# Machine-learning estimates for known or invented materials (not first-principles results)

[ML-r2SCAN+rVV10] monoclinic C8H5ClO3 in P21/c, No. 14, (100) slab: ionization potential = 5.74 eV
[ML-r²SCAN] tetragonal CaCrF4 in I4/mcm, No. 140, (100) slab: ionization potential = 4.83 eV
[ML-r²SCAN] orthorhombic NaBI4 in Pnma, No. 62, (001) slab: ionization potential = 6.56 eV
[ML-r²SCAN] Mg3(BO3)2 in Pnnm, (110) surface: ionization potential = 6.27 eV
[ML-r²SCAN] cubic perovskite praseodymium aluminate, (100) slab (remark: 4f levels left out): ionization potential = 5.02 eV
[ML-r²SCAN] Ba3GeO5 in I4mm, (001) surface: ionization potential = 2.67 eV
[ML-r²SCAN] monoclinic ordered La4Si0.5Sn0.5B4O14 in C2, No. 5, (100) slab: ionization potential = 5.83 eV
[ML-r²SCAN] monoclinic K3BiSc2O6 in C2/m, No. 12, (131) slab: ionization potential = 3.76 eV